According to ML-DFT-r2SCAN, the (121) surface of Sr12MgAg5 (Immm) has a surface energy of 0.4 J/m2.
According to ML-DFT-r2SCAN, the (100) surface of Ta8BiTe (I4mm) has a surface energy of 1.3 J/m2.
According to ML-DFT-r2SCAN, the (110) surface of Ba8In3Ga2 (Cmmm) has a surface energy of 0.4 J/m2.
According to ML-DFT-r2SCAN, the (10-12) surface of N4Zn3Si5 (P63/mmc) has a surface energy of 1.2 J/m2.
According to ML-rev-vdW-DF2, the (001) surface of Ta4MnRe2Se2 (I4/mmm) has a surface energy of 0.2 J/m2.
According to ML-DFT-r2SCAN, the (110) surface of BaMg2N2 (I41/amd) has a surface energy of 0.8 J/m2.
At the ML-DFT-r2SCAN level, the (001) surface of Ti4TaOs (C2/m) shows a surface energy of 2.3 J/m2.
At the ML-DFT-r2SCAN level, the (110) surface of BeInSi2P4N11 (Fdd2) shows a surface energy of 1.8 J/m2.